# ML estimates for possibly hypothetical materials (not calculations)

When a neutral hafnium monovacancy in HfSe2 (P-3m1) (Hf-rich conditions) is calculated with ML-r²SCAN+rVV10, the formation energy is 7.23 eV. We ran ML-r²SCAN+U on a neutral zinc monovacancy in ZnGeO3 (P1) (Zn-rich conditions) and found that its formation energy is 6.63 eV. We ran ML-r²SCAN+rVV10 on a neutral sulfur monovacancy in CuCd2AlS4 (I-4) (S-rich conditions) and found that its formation energy is 3.16 eV. We ran ML-r2SCAN on a neutral Ca vacancy in BaCaGe (Pnma) (Ca-rich) and found that its formation energy is 2.37 eV. We ran ML-r2SCAN on a neutral zirconium monovacancy in ZrMn2 (I4/mmm) (Zr-rich conditions) and found that its formation energy is 3.02 eV. When a neutral strontium monovacancy in Ba2Sr2Sn12PtRh (Cmce) (Sr-rich conditions) is calculated with ML-r2SCAN, the formation energy is 3.15 eV. When a neutral barium monovacancy in Ba2Hf3O9 (P2_1) (Ba-rich conditions) is calculated with ML-r²SCAN+U, the formation energy is 9.13 eV. We ran ML-r²SCAN+U on a neutral oxygen monovacancy in MgFeZr2O6 (P1) (O-rich conditions) and found that its formation energy is 6.47 eV. We ran ML-r2SCAN on a neutral Ni vacancy in YNiSi (Pnma) (Ni-rich) and found that its formation energy is 1.68 eV. When a neutral Ac vacancy in AcY7O12 (I212121) (Ac-rich) is calculated with ML-r2SCAN, the formation energy is 12.74 eV. When a neutral indium monovacancy in Y2InSe (R-3m) (In-rich conditions) is calculated with ML-r2SCAN, the formation energy is 2.04 eV. When a neutral germanium monovacancy in GeNiAl2 (P-3m1) (Ge-rich conditions) is calculated with ML-r2SCAN, the formation energy is 1.07 eV. We ran ML-r²SCAN+rVV10 on a neutral Ni vacancy in NiIn2AsTe2 (I-4m2) (Ni-rich) and found that its formation energy is 0.08 eV. When a neutral Cr vacancy in K2ScCrS4 (P2/m) (Cr-rich) is calculated with ML-r²SCAN+rVV10, the formation energy is 5.74 eV. We ran ML-r²SCAN+rVV10 on a neutral selenium monovacancy in GeSe2 (R-3m) (Se-rich conditions) and found that its formation energy is 0.91 eV. When a neutral tellurium monovacancy in Cr5Te6 (P-31c) (Te-rich conditions) is calculated with ML-r2SCAN, the formation energy is 2.08 eV.